Estimates, from a fitted model

Columns: ML-estimated coefficient of thermal conductivity [W/mK]; ML-estimated enthalpy of formation [eV/atom]; ML-estimated volume per atom [Å^3]; ML-estimated melting temperature [K]
BaMg2Se3 (No. 225) = 1.50, -1.78, 26.2, 1654
CuIn3 = 50, -0.03, 21.8, 528
Cr2Sn3 = 4.26, -0.02, 19.18, 988
LiY0.3Lu0.7F4 = 3.88, -4.03, 11.70, 1128
Br7CaDyZn = 0.55, -1.92, 31.6, 801
Co12Sb7Tm2 = 3.41, -0.33, 15.82, 1497
LaAlSeO5 (Pbam) = 2.44, -2.72, 13.56, 1470
CrN2 = 56, -0.38, 7.92, 1895
BCa2ScO6 = 4.60, -3.21, 11.88, 1898
Bi2S0.75Se2.25 (No. 166) = 0.97, -0.31, 27.7, 987
KNdO6Ti2 = 2.39, -3.33, 12.16, 1925
GeNb4Te4 = 1.21, -0.53, 24.6, 1564
FeP3 (No. 204) = 18.0, -0.41, 13.97, 1480
CaBe2Bi2 = 6.0, -0.25, 23.2, 1231
Cl4Pd (No. 15) = 3.19, -0.40, 24.3, 389
Ni4P10Sn = 11.2, -0.34, 15.04, 1192